Estimated by a model fitted to DFT

Task: estimate the ML-r²SCAN+rVV10 result for xenon(111) covered by Y<sub>4</sub>C<sub>5</sub>(110) (remark: this method failed a lab check: work of separation).
Answer: work of separation 0.23 J/m²

Task: estimate the ML-r²SCAN+rVV10 result for Pm-3m LaMg(110) on P42/mnm CrO2(101).
Answer: work of separation 3.73 J/m²